Properties predicted by machine learning for possibly hypothetical materials (not first-principles results)

ML-LDA run on CaSn₂As₄ (Pmc2₁) finished: rigidity modulus = 24.2 GPa
ML-r2SCAN+U+rVV10 run on ordered Be₂Si₀.₂₅Ge₀.₇₅N₂O (C2) finished: rigidity modulus = 157 GPa
ML-r2SCAN run on Zr₁₂Sn₁₆SbP₃S₄ (Amm2) finished: rigidity modulus = 58 GPa
ML-r2SCAN run on HfVGe2 (P4/mmm) finished: rigidity modulus = 75 GPa
ML-r2SCAN run on K₃NaPt₃O₈ (P2₁2₁2) finished: rigidity modulus = 40.1 GPa
ML-r2SCAN run on BaMn₃O₆ (C2) finished: rigidity modulus = 47.3 GPa
ML-PBEsol run on Hf₂SiSn₄Te₂S₄ (P6₃/mmc) finished: rigidity modulus = 20.5 GPa
ML-r2SCAN+rVV10 run on Na₂Ca₃Br₈ (C2/m) finished: rigidity modulus = 7.3 GPa